Estimates from a network trained on simulations for real and hypothetical materials.

crystal, space group, functional, cohesive energy Ec [eV per atom]
monoclinic Si5PS3, Cm, ML-r2SCAN+rVV10, 4.40
monoclinic NiHfSe3, C2, ML-r2SCAN+rVV10, 4.94